Properties predicted by machine learning.

1. CsRb(NH2)2 (space group Pm), neutral vacant N site (Va(N)), N-rich: ML-DFT-r2SCAN formation energy 1.18 eV
2. Rb4Li2Y2InCl15 (space group P-1), (101) surface, from the bulk band edges: ML-r2SCAN+rVV10 ionization energy 7.36 eV
3. Mo3Nb/a-HfSiO4 interface, with 2 O/nm² at the interface: ML-DFT-r2SCAN (remark: a learned potential made the glass) unrelaxed work of separation 1.80 J/m²
4. Al0.4375Ga0.5625N/Mg0.3125Zn0.6875O on Al0.25Ga0.75N(0001): ML-HSE06 with spin–orbit coupling (remark: this method failed a lab check) electron barrier from the first layer into the second -0.49 eV
5. Yb(110) [Fm-3m]/HfSe3(001) [P21/m] contact: ML-r2SCAN+rVV10 with HSE06 band edges (remark: this method failed a lab check) electron barrier -0.01 eV
6. NbNi (space group Cmcm): ML-DFT-r2SCAN formation energy -0.17 eV/atom
7. KGa2RuO6 (space group Cmcm), (131) surface: ML-RPBE adsorption energy of OH by RPBE 0.64 eV
8. PdSn/diamond(001): ML-DFT-r2SCAN interface energy 4.67 J/m²
9. (20-3)-oriented EuY8Sc7O24 surface (space group P-1): ML-DFT-r2SCAN ionization energy 5.76 eV
10. CaCuV2O7 (space group P-1): ML-DFT-r2SCAN bulk modulus 75 GPa
11. BL V2Te2O7F2: ML-r2SCAN+rVV10 (remark: this method failed a lab check) work of separation 0.795 J/m²
12. YGe/SiGe(001): ML-DFT-r2SCAN interface energy 0.75 J/m²